These calculated values have been blurred a little, so none is exact

crystal; space group; system; method; remark; result
rutile O2Sn; P4_2/mnm, no. 136; complex of a substitutional nitrogen impurity at the oxygen site and a substitutional niobium impurity at the tin site; approximate DFT-HSE06; "N_O–Nb_Sn(+6) may not be converged; the host may rearrange around N_O–Nb_Sn(+6); N_O(+5) can rearrange into a lower defect; N_O(+5) may not be converged; the host may rearrange around N_O(+5)"; complex binding energy (N(O) (q = +5) + Nb(Sn) (q = +1) → (N(O)-Nb(Sn)) (q = +6), positive if bound) -0.18 eV
Si; -; complex of gold at a substitutional site and gallium at a substitutional site; approximate DFT-HSE06; -; complex binding energy (Fermi level in the middle of the gap, positive if bound) 0.61 eV
wurtzite GaN; P63mc; Ca on Ga's site next to Ge on Ga's site; approximate DFT-HSE06; -; complex binding energy (neutral defects, positive if bound) 3.16 eV
monoclinic ordered Hf0.5Zr0.5O2; Pc, no. 7; complex of a substitutional carbon impurity at the oxygen site and a substitutional fluorine impurity at the oxygen site, an ordered alloy; approximate DFT-HSE06; "the host may rearrange around C_O–F_O(+5); the host may rearrange around C_O(+4)"; complex binding energy (C(O) (q = +4) + F(O) (q = +1) → (C(O)-F(O)) (q = +5), positive if bound) -0.57 eV
HfSiO4; I41/amd; B on Si's site next to La on Hf's site; approximate DFT-HSE06; -; complex binding energy (B(Si) (q = +1) + La(Hf) (q = -1) → (B(Si)-La(Hf)) (q = 0), positive if bound) 1.69 eV
monoclinic HfO2; -; complex of a substitutional titanium impurity at the hafnium site and a substitutional yttrium impurity at the hafnium site; approximate DFT-HSE06; -; complex binding energy (Ti(Hf) (q = 0) + Y(Hf) (q = 0) → (Ti(Hf)-Y(Hf)) (q = 0), positive if bound) 0.47 eV
zinc blende CSi; -; complex of interstitial hydrogen and interstitial hydrogen; approximate DFT-HSE06; -; complex binding energy (H(i) (q = +1) + H(i) (q = +1) → (H(i)-H(i)) (q = +2), positive if bound) -0.2 eV
wurtzite AlN; P63mc; C on N's site next to Zn on Al's site; approximate DFT-HSE06; -; complex binding energy (C(N) (q = -1) + Zn(Al) (q = -1) → (C(N)-Zn(Al)) (q = -2), positive if bound) -0.77 eV
CdTe; -; complex of a substitutional indium impurity at the cadmium site and a substitutional phosphorus impurity at the tellurium site; approximate DFT-HSE06; -; complex binding energy (In(Cd) (q = +1) + P(Te) (q = -1) → (In(Cd)-P(Te)) (q = 0), positive if bound) 0.34 eV
diamond-cubic Ge; Fd-3m; B on Ge's site next to interstitial O; approximate DFT-HSE06; -; complex binding energy (neutral defects, positive if bound) 1.04 eV
CuAu-I ordered InGaAs2; P-4m2; Zn on Ga's site next to a vacancy of Ga, an ordered alloy; approximate DFT-HSE06; "Zn_Ga–v_Ga(-1) can rearrange into a lower defect; Zn_Ga–v_Ga can rearrange into a lower defect; v_Ga can rearrange into a lower defect"; complex binding energy (neutral defects, positive if bound) 0.13 eV
c-In2O3; -; complex of a substitutional magnesium impurity at the indium site and a substitutional zinc impurity at the indium site; approximate DFT-HSE06; -; complex binding energy (Mg(In) (q = 0) + Zn(In) (q = 0) → (Mg(In)-Zn(In)) (q = 0), positive if bound) 1.81 eV
OZn; -; complex of a substitutional fluorine impurity at the oxygen site and a substitutional silicon impurity at the zinc site; approximate DFT-HSE06; -; complex binding energy (Fermi level in the middle of the gap, positive if bound) -1.18 eV
monoclinic O2Zr; P2_1/c, no. 14; complex of a substitutional calcium impurity at the zirconium site and a substitutional silicon impurity at the zirconium site; approximate DFT-HSE06; "the host may rearrange around Ca_Zr–Si_Zr(0); the host may rearrange around Ca_Zr(0)"; complex binding energy (neutral defects, positive if bound) 1.55 eV
sphalerite (SZn); -; complex of a missing zinc atom and a missing zinc atom; approximate DFT-HSE06; v_Zn–v_Zn can rearrange into a lower defect; complex binding energy (v(Zn) (q = -2) + v(Zn) (q = 0) → (v(Zn)-v(Zn)) (q = -2), positive if bound) 0.72 eV
zircon (O4SiZr); -; complex of a substitutional phosphorus impurity at the silicon site and a missing zirconium atom; approximate DFT-HSE06; P_Si–v_Zr can rearrange into a lower defect; complex binding energy (P(Si) (q = +1) + v(Zr) (q = -2) → (P(Si)-v(Zr)) (q = -1), positive if bound) 0.78 eV
A-La2O3; -; complex of a substitutional aluminum impurity at the lanthanum site and an oxygen self-interstitial; approximate DFT-HSE06; "the host may rearrange around Al_La–O_i(+2); the host may rearrange around O_i(+2)"; complex binding energy (Al(La) (q = 0) + O(i) (q = +2) → (Al(La)-O(i)) (q = +2), positive if bound) 0.48 eV
zinc-blende GaAs; F-43m; O on As's site next to Si on As's site; approximate DFT-HSE06; -; complex binding energy (O(As) (q = +1) + Si(As) (q = -1) → (O(As)-Si(As)) (q = 0), positive if bound) 0.26 eV
bixbyite O3Sc2; -; complex of a substitutional silicon impurity at the scandium site and a substitutional zirconium impurity at the scandium site; approximate DFT-HSE06; -; complex binding energy (neutral defects, positive if bound) 0.72 eV
alpha-Al2O3; R-3c, no. 167; complex of a substitutional fluorine impurity at the oxygen site and a missing oxygen atom; approximate DFT-HSE06; -; complex binding energy (neutral defects, positive if bound) 1.37 eV
InP; -; complex of a substitutional magnesium impurity at the indium site and a substitutional nitrogen impurity at the phosphorus site; approximate DFT-HSE06; -; complex binding energy (Fermi level at the conduction band minimum, positive if bound) 0.48 eV
MgO; -; complex of a substitutional gallium impurity at the magnesium site and a substitutional scandium impurity at the magnesium site; approximate DFT-HSE06; -; complex binding energy (neutral defects, positive if bound) 1.05 eV
α-quartz SiO2; P3221; C on O's site next to N on O's site; approximate DFT-HSE06; C_O–N_O(-3) may not be converged; complex binding energy (C(O) (q = -2) + N(O) (q = -1) → (C(O)-N(O)) (q = -3), positive if bound) -1.41 eV
InGaZnO4; P2/m; interstitial O next to interstitial O, an ordered alloy; approximate DFT-HSE06; -; complex binding energy (O(i) (q = 0) + O(i) (q = 0) → (O(i)-O(i)) (q = 0), positive if bound) -0.26 eV